Approximate values from a learned model for known or invented materials (not calculations).

## MgP4 (Cc), magnesium–phosphorus anti-site defect pair, charge: 0
ML-DFT (r2SCAN) results
energy cost of swapping two nearby atoms: 2.50 eV

## CrSbSe3 (P21/m), (001)-oriented surface, from the bulk band edges
ML-hybrid DFT (HSE06) results
ionization energy: 5.26 eV

## YTh6Mg2TiS21 (P21/c)
ML-DFT (r2SCAN) results
electron band mass: 4.4 m₀

## K3NaCuSi3Sn3 (P1)
ML-hybrid DFT (HSE06) results
estimated energy gap: 1.01 eV

## InAsSb (12.5% Sb)/InP heterojunction grown on GaSb(001)
ML-HSE06 with spin–orbit coupling results
remark: this method failed a lab check
valence-band offset (InAs0.875Sb0.125 minus InP): 0.37 eV

## Ba8Zr3Sb4O24 (Cmmm)
ML-DFT (r2SCAN) results
static relative permittivity: 26.0

## melt-quenched amorphous Lu0.49Ti0.18Ta0.17Sr0.16O1.68
ML-r2SCAN+rVV10 results
remark: a learned potential made the glass
ΔE_form: -3.52 eV per atom

## NaAlO2 (Ima2), (411)-oriented surface
ML-DFT (r2SCAN) results
ionization energy: 4.67 eV